# Estimates from a network trained on simulations for known or invented materials

At the ML-r2SCAN level, NaCaFe₄As₄ (No. 121) shows a plasma frequency of 1.18 eV.